Re7Ni9 in No. 139 by ML-DFT (r2SCAN) → formation enthalpy 0.05 eV/atom
Ca2TiNbN4 in No. 10 by ML-DFT (r2SCAN) → formation enthalpy -1.53 eV/atom
InCrO4Cl in No. 12 by ML-DFT (r2SCAN) → formation enthalpy -1.72 eV/atom
Ca3HfGe8Au8 in No. 148 by ML-DFT-LDA → formation enthalpy -0.39 eV/atom
Li2Sr2Nb3O10 in No. 139 by ML-r2SCAN+rVV10 → formation enthalpy -3.04 eV/atom
La2IrGa in No. 11 by ML-DFT (r2SCAN) → formation enthalpy -0.73 eV/atom
CuSc5Zn6 in Cmmm by ML-DFT (r2SCAN) → formation enthalpy -0.36 eV/atom
NaO(H2AsO4)2 in No. 130 by ML-r2SCAN+U → formation enthalpy -1.33 eV/atom